A fitted model's guesses for known or invented materials:

| crystal | space group | system | theory | result |
|---|---|---|---|---|
| Lu₄O₁₉Ru₃Sb₃ | I23, #197 | - | ML-DFT-r2SCAN | predicted energy band gap 0.13 eV |
| RhSiZnZr | Pmmm, #47 | (101) slab | ML-DFT-r2SCAN | specific surface energy 1.55 J/m2 |